Estimates, from a fitted model

For each compound: ML-estimated Debye temperature [kelvin]; ML-estimated average atomic volume [Å³]
CrSCl, 300, 20
AgW6, 320, 16.0
LiHg3I7, 95, 38
InCr2Pt, 270, 15.7
CaW0.4V0.6O3, 510, 11.4
V2Ag, 340, 14.9
Li0.3Ta0.98Nb0.02S2, 260, 18.4
Gd2Rh2.4Co0.6Al9, 410, 16.8